Machine-learning estimates for real and hypothetical materials:

Crystal, Method, Remark, Density [g/cm3]
Pb23P9Te55Se13 glass (at.%), ML-r2SCAN+rVV10, a learned potential made the glass, 5.99
Ge47Sb7Te38S8 glass (at.%), ML-r2SCAN+rVV10, a learned potential made the glass, 5.33
(Al2O3)0.333(CaO)0.667 glass, ML-r2SCAN+rVV10, a learned potential made the glass, 2.94
Si0.53Ca0.47O0.781N0.499 glass, ML-r2SCAN+rVV10, a learned potential made the glass, 2.91
Ti21Si14Sb30Te35 glass (at.%), ML-r2SCAN+rVV10, a learned potential made the glass, 5.30
(HfO2)0.626(BaO)0.256(ZrO2)0.092(Ta2O5)0.026 glass, ML-r2SCAN+rVV10, a learned potential made the glass, 7.70
(GeO2)0.532(SiO2)0.312(Nb2O5)0.156 glass, ML-r2SCAN+rVV10, a learned potential made the glass, 3.38
amorphous Ge46Si43W11 oxide, ML-r2SCAN+rVV10, a learned potential made the glass, 3.34
Zr6Se94 glass (at.%), ML-r2SCAN+rVV10, a learned potential made the glass, 4.27
amorphous Hf44Si31Ni25 oxynitride with 28% N, ML-r2SCAN+rVV10, a learned potential made the glass, 6.85
(Ga2O3)0.338(In2O3)0.165(GeO2)0.271(ZnO)0.226 glass, ML-r2SCAN+rVV10, a learned potential made the glass, 5.50
amorphous Si48Hf47La5 oxide, ML-r2SCAN+rVV10, a learned potential made the glass, 5.61
amorphous Si74Mg15La11 oxynitride with 14% N, ML-r2SCAN+rVV10, a learned potential made the glass, 3.10
Bi57Hf22Se21 glass (at.%), ML-r2SCAN+rVV10, a learned potential made the glass, 8.77
amorphous Al87Ge7W6 oxide, ML-r2SCAN+rVV10, a learned potential made the glass, 3.71
glassy Nb55Ta23P22 (at.%), ML-r²SCAN, a learned potential made the glass, 9.60
glassy Al77Ni9B14 (at.%), ML-r²SCAN, a learned potential made the glass, 3.61
Ca26Sn17Te45Se12 glass (at.%), ML-r2SCAN+rVV10, a learned potential made the glass, 4.94
Ge41Te36Se23 glass (at.%), ML-r2SCAN+rVV10, a learned potential made the glass, 5.08
amorphous Si63Ca32Y5 oxynitride with 39% N, ML-r2SCAN+rVV10, a learned potential made the glass, 2.99
amorphous Mo80P12La8 oxide, ML-r2SCAN+rVV10, a learned potential made the glass, 4.53
amorphous Zn74Si21Y5 oxide, ML-r2SCAN+rVV10, a learned potential made the glass, 4.73
amorphous Si83Ga17 oxide, ML-r2SCAN+rVV10, a learned potential made the glass, 2.52
(Al2O3)0.57(La2O3)0.24(Lu2O3)0.19 glass, ML-r2SCAN+rVV10, a learned potential made the glass, 5.28
Sb46Te20Se34 glass (at.%), ML-r2SCAN+rVV10, a learned potential made the glass, 5.57
amorphous Ni75P19B6, ML-r²SCAN, a learned potential made the glass, 7.99
(TiO2)0.63(SiO2)0.37 glass, ML-r2SCAN+rVV10, a learned potential made the glass, 3.13
(ZrO2)0.647(TiO2)0.197(Ta2O5)0.098(Al2O3)0.058 glass, ML-r2SCAN+rVV10, a learned potential made the glass, 5.61
glassy Fe86La7P7 (at.%), ML-r²SCAN, a learned potential made the glass, 7.19
amorphous La62Mg22Co16 oxide, ML-r2SCAN+rVV10, a learned potential made the glass, 5.76
P0.37Zr0.35Si0.28O1.589N0.397 glass, ML-r2SCAN+rVV10, a learned potential made the glass, 3.54
amorphous Hf92Li8 oxynitride with 6% N, ML-r2SCAN+rVV10, a learned potential made the glass, 9.34